{"compound": "GaBe2YB12", "space_group": "C2/c, #15", "method": "ML-r2SCAN meta-GGA", "incompressibility [GPa]": 179}
{"compound": "1L zirconium diselenide/rhodium ditelluride", "method": "ML-r2SCAN+rVV10 with HSE06 band edges", "remark": "this method failed a lab check", "Schottky barrier to the conduction band [eV]": 0.27}
{"compound": "BiIn2IrO8", "space_group": "Cmmm", "system": "(201) surface, from the bulk band edges", "method": "ML-r2SCAN meta-GGA", "ionization potential (IP) [eV]": 6.39}
{"compound": "Al2InPd3", "space_group": "P4/mmm, #123", "method": "ML-r2SCAN meta-GGA", "electron-phonon resistivity at 300 K [μΩ cm]": 8.7}
{"compound": "CaAgGe2O6", "space_group": "C2/c", "method": "ML-r2SCAN and HSE06", "electronic contribution to the dielectric constant": 3.93}
{"compound": "aluminum(111) coating on molybdenum monocarbide (10−11)", "method": "ML-r2SCAN+rVV10", "remark": "this method failed a lab check", "work of separation [J m⁻²]": 3.20}
{"compound": "Ge3Cu4", "space_group": "Fddd, #70", "method": "ML-r2SCAN meta-GGA", "plasma frequency ω_p [eV]": 6.39}
{"compound": "BTi3Ir2", "space_group": "P6_3/mmc, #194", "system": "neutral missing iridium atom, Ir-rich", "method": "ML-r2SCAN meta-GGA", "formation energy [eV]": 2.74}
{"compound": "cubic scandium trialuminide (111) on trigonal erbium oxyselenide (01-11)", "method": "ML-r2SCAN+rVV10 with HSE06 band edges", "remark": "this method failed a lab check; 4f levels left out", "Schottky barrier to the conduction band [eV]": 0.98}
{"compound": "amorphous Si0.8Er0.2O1.9 on GaN", "method": "ML-r2SCAN with hybrid band edges", "remark": "a learned potential made the glass; this method failed a lab check; 4f levels left out", "electron tunneling barrier [eV]": 3.55}
{"compound": "Ga0.25Al0.75Sb/Ga0.3125Al0.6875Sb heterostructure on a (001) InAs0.625P0.375 substrate", "method": "ML-HSE06 + SOC", "remark": "this method failed a lab check", "conduction band discontinuity ΔE_c (positive if higher in Al0.6875Ga0.3125Sb) [eV]": 0.00}
{"compound": "Cu4SiSe4", "space_group": "I-42m, #121", "system": "temperature: 300", "method": "ML-r2SCAN+rVV10", "isotopically pure average lattice thermal conductivity at 300 K (r2SCAN, BTE) [W/(m·K)]": 2.83}
{"compound": "tetragonal titanium aluminide (101) on ferroelectric orthorhombic hafnium oxide (210)", "method": "ML-r2SCAN+rVV10 with HSE06 band edges", "remark": "this method failed a lab check", "Schottky barrier to the conduction band [eV]": 1.61}
{"compound": "In0.4375Al0.0625Ga0.5P/Ge0.375Si0.625 heterostructure on a (001) Ge substrate", "method": "ML-HSE06 + SOC", "remark": "this method failed a lab check", "valence band discontinuity ΔE_v (positive if higher in In0.4375Al0.0625Ga0.5P) [eV]": -0.56}
{"compound": "Ag3FeZr4", "space_group": "P6/mmm, #191", "method": "ML-r2SCAN meta-GGA", "shear modulus μ [GPa]": 31.3}
{"compound": "orthorhombic Cu3Sn(021) on cubic silicon(111)", "method": "ML-r2SCAN+rVV10 with HSE06 band edges", "remark": "this method failed a lab check", "Schottky barrier to the conduction band [eV]": 0.61}
{"compound": "amorphous Te62Sr30Ni8 oxide", "method": "ML-r2SCAN with HSE06's shift", "remark": "a learned potential made the glass; this method failed a lab check", "predicted Tauc band gap [eV]": 3.75}
{"compound": "Ca2AgNi2V3O12", "space_group": "P21/c", "system": "neutral Ca vacancy, Ca-rich", "method": "ML-r2SCAN meta-GGA", "formation energy [eV]": 8.83}
{"compound": "Lu4SeCl5", "space_group": "C2/m, #12", "system": "(001)-oriented surface", "method": "ML-r2SCAN+rVV10", "γ_surf [J m⁻²]": 0.20}
{"compound": "AgYS2", "space_group": "Pnma, #62", "system": "(101)-oriented surface, from the bulk band edges", "method": "ML-r2SCAN meta-GGA", "ionization potential (IP) [eV]": 5.88}
{"compound": "Ca2In", "space_group": "I4/mmm", "method": "ML-r2SCAN meta-GGA", "shear modulus μ [GPa]": 18.8}
{"compound": "Ti4Hg3SrO12", "space_group": "Im-3, #204", "system": "(100)-oriented surface", "method": "ML-r2SCAN meta-GGA", "γ_surf [J m⁻²]": 1.13}
{"compound": "SnSi3", "space_group": "C2, #5", "system": "(11-1)-oriented surface", "method": "ML-r2SCAN meta-GGA", "γ_surf [J m⁻²]": 1.12}
{"compound": "C15 YNi2(110) on hexagonal lithium peroxide (10-12)", "method": "ML-r2SCAN+rVV10 with HSE06 band edges", "remark": "this method failed a lab check", "Schottky barrier to the conduction band [eV]": 1.21}